Estimates, from a fitted model

# ML-estimated lattice constant a [Angstrom]; ML-estimated volume per atom [Å³/atom]; ML-estimated volume modulus [GPa]
Mo0.51Ta0.49Se2 (R3m) is 3.352, 21, 53
DySi2Sn2 (I4/mmm) is 4.217, 22, 72
Zn0.44Mn0.56Ga2Se4 (I-42m) is 6.228, 24, 47.7
Ni0.6Au0.4 (Fm-3m) is 3.499, 13.3, 175
EuY(CO3)3 (P-6c2) is 8.29, 12.6, 81
YbPt2Ge (P63/mmc) is 4.831, 17.6, 151
Cd0.86Zn0.14O (Fm-3m) is 5.527, 12.6, 151
MnNiTi2Se6 (R-3) is 5.757, 20, 56
SrCo4O8 (I4/mmm) is 5.577, 11.6, 97
Lu0.1Sm0.9VO4 (I41/amd) is 7.34, 13.9, 125
Ge0.543Sn0.405Mn0.0494Zn0.0026Te (Fm-3m) is 6.82, 29, 35.1
Cs2HgH6O12 (P-3) is 8.81, 13.8, 18.4
YRe2Ge (P63/mmc) is 6.303, 17.8, 180
Nb0.94V0.06C (Fm-3m) is 4.718, 11.0, 300
PrB2Pd2C (I4/mmm) is 3.853, 13.0, 173
H12Sr3Co2O12 (Ia-3d) is 8.17, 9.1, 54
CsCdFeF6 (Fd-3m) is 9.85, 16.8, 42.9
LiMn0.85Zn0.15As (P4/nmm) is 4.120, 17.9, 44.8
Cs2NaVF6 (Fm-3m) is 8.55, 16.9, 38.6
Ca2NdSbO6 (Fm-3m) is 7.07, 13.6, 139
Zr3P2 (P4/mbm) is 7.86, 18.3, 141
LiAg3TiTe4 (P-43m) is 6.36, 28, 28.0
Mo5P0.76B2.24 (I4/mcm) is 6.46, 12.1, 284
HgPtSc (P-62c) is 7.39, 18.7, 122